La₂Ba₃O₆ (P3̄m1, trigonal); ML-r2SCAN+rVV10; shear modulus 33.9 GPa
Co₂NiTi₃ (P3̄m1, trigonal); ML-PBEsol; shear modulus 57 GPa